Task: estimate the ML-r2SCAN result for the a-HfO$_2$–Fe$_3$Bi interface, with 7 interfacial O atoms per nm² (remark: a learned potential made the glass).
Answer: unrelaxed work of separation 1.96 J/m2

Task: estimate the ML-r2SCAN+rVV10 result for a-In$_8$Te$_{26}$Se$_{66}$ (remark: a learned potential made the glass).
Answer: E-modulus 17.6 GPa

Task: estimate the ML-r2SCAN result for the (0001) face of Ba$_3$P$_2$Se$_6$ (R-3c).
Answer: ionization energy 4.81 eV

Q: What does ML-r2SCAN give for Ta$_3$GePPd$_3$ (R3m) (remark: without LO-TO splitting)?
A: The ω$_{max}$(Γ) is 343 1/cm.

Task: estimate the ML-r2SCAN+rVV10 result for a-(HfO$_2$)$_{0.52}$(SiO$_2$)$_{0.18}$(SrO)$_{0.18}$(ZrO$_2$)$_{0.12}$ (remark: a learned potential made the glass).
Answer: formation energy -3.54 eV per atom

Task: estimate the ML model of a dielectric-dependent hybrid with spin–orbit coupling result for the lanthanum scandate–La$_{0.5}$Y$_{0.5}$Al$_{0.5}$Lu$_{0.5}$O$_3$ heterointerface (substrate: Ca$_{0.5}$Pb$_{0.5}$HfO$_3$(001)) (remark: this method failed a lab check).
Answer: barrier height for electrons going from LaScO$_3$ to La$_{0.5}$Y$_{0.5}$Al$_{0.5}$Lu$_{0.5}$O$_3$ 0.66 eV

Q: What does ML-r2SCAN give for NiRu$_2$Ba$_2$Sb$_4$ (Pm)?
A: The estimated band gap is 0.00 eV.

Q: What does ML-r2SCAN+rVV10 with HSE06 band edges give for Fm-3m BaSe(100) on I41/amd TbVO4(100) (remark: 4f levels left out)?
A: The barrier height for holes going from BaSe to TbVO$_4$ is 3.20 eV.

Task: estimate the ML-r2SCAN result for PuUK$_2$O$_6$ (Fm-3m).
Answer: estimated band gap 0.93 eV

Task: estimate the ML-r2SCAN result for AuIrMo$_2$O$_8$ (C2/m).
Answer: effective mass of a hole (m*$_h$) 1.86 m₀

Task: estimate the ML-r2SCAN result for ZrPtBa$_2$O$_6$ (Fm-3m).
Answer: effective mass of a hole (m*$_h$) 2.52 m₀

Task: estimate the ML-r2SCAN result for La2IrZn (P21/m).
Answer: free-carrier plasma frequency 3.52 eV

Task: estimate the ML-r2SCAN and HSE06 result for RuAlCr4O8 (F-43m).
Answer: static relative permittivity 10.0

Q: What does ML-r2SCAN give for the a-ZrO$_2$–crystalline Hf$_3$TaN$_4$ interface (remark: a learned potential made the glass; this method failed a lab check)?
A: The Φ$_m$,eff is 4.08 eV.

Task: estimate the ML-r2SCAN result for the (2 0 1) face of Bi$_3$Zr$_4$Se (Cmmm).
Answer: surface energy per unit area 0.49 J/m2

Task: estimate the ML-r2SCAN result for Ni$_{12}$Fe$_3$Li (Im-3m).
Answer: modulus of rigidity (G) 100 GPa

Q: What does ML-r2SCAN give for amorphous Sr39Si31Al27Sc3 oxide (remark: a learned potential made the glass)?
A: The formation energy is -3.20 eV per atom.

Q: What does ML-r2SCAN give for the (1 1 0) face of Cr$_4$GaAuS$_8$ (F-43m)?
A: The ionization energy is 5.46 eV.

Task: estimate the ML-r2SCAN+rVV10 result for tantalum diselenide/ML antimony telluride.
Answer: unrelaxed work of separation W$_{sep}$ 0.30 J/m2

Task: estimate the ML-DD-RSH-CAM result for the P$_\text{Ge}$ defect in Ge$_2$ON$_2$ (Cmc2$_1$) (remark: further charges may be stable).
Answer: charge-state transition level (0/1-) referenced to the VBM 5.36 eV

Task: estimate the ML-r2SCAN+rVV10 result for a-(Ta$_2$O$_5$)$_{0.515}$(ZrO$_2$)$_{0.485}$ (remark: a learned potential made the glass).
Answer: formation energy -3.21 eV per atom

Task: estimate the ML-r2SCAN result for TbSeZn (Cmcm).
Answer: electrical resistivity at 300 K 41.4 μΩ·cm

Task: estimate the ML-r2SCAN result for Sc2NiRhC (Immm).
Answer: K$_0$ 152 GPa

Q: What does ML-r2SCAN give for aluminum containing dissolved rhenium at 900 kelvin?
A: The free energy of grain boundary segregation is -0.29 eV.

Task: estimate the ML-r2SCAN+rVV10 result for the (100) surface of Ca3Zr2O7 (Cmcm).
Answer: ionization energy 4.85 eV

Q: What does ML-r2SCAN give for KMg2AcF8 (I-4m2)?
A: The effective mass of a hole (m*$_h$) is 6.8 m₀.

Q: What does ML-HSE06 give for LiZr2(AsO4)3 (R-3c)?
A: The ε$_∞$ is 2.92.

Task: estimate the ML-r2SCAN+rVV10 result for Bi$_3$Sc$_4$Sb (Pm-3m).
Answer: K$_0$ 68 GPa

Q: What does ML-G0W0 with spin-orbit coupling give for TiTlK$_3$O$_2$F$_4$ (Cm)?
A: The estimated band gap is 4.90 eV.

Q: What does ML-r2SCAN+rVV10 and PBEsol give for Na3Gd3SiTe7 (Pc)?
A: The ε$_∞$ is 9.8.

Q: What does ML-r2SCAN+rVV10 with HSE06 band edges give for the Li$_\text{Cd}$ defect in CaCd$_3$Se$_4$ (P-43m) (remark: further charges may be stable)?
A: The charge-state transition level (0/1-) referenced to the VBM is 0.39 eV.

Task: estimate the ML-r2SCAN result for Cu$_2$Ga$_6$Y$_3$Ca (P3m1).
Answer: formation energy per atom -0.59 eV per atom